Estimated by a model fitted to DFT

GaN, Ag$_\text{Ga}$–Y$_\text{Ga}$ complex by estimated HSE06 → binding energy (positive if they attract) (Ag_Ga(-1) + Y_Ga(0) → Ag_Ga–Y_Ga(-1)) 0.11 eV
4H-CSi in No. 186, Sn incorporated on the Si sublattice paired with vanadium incorporated on the Si sublattice by ML-predicted HSE06 → binding energy (positive if they attract) (Sn_Si(0) + vanadium_Si(0) → Sn_Si–vanadium_Si(0)) 0.09 eV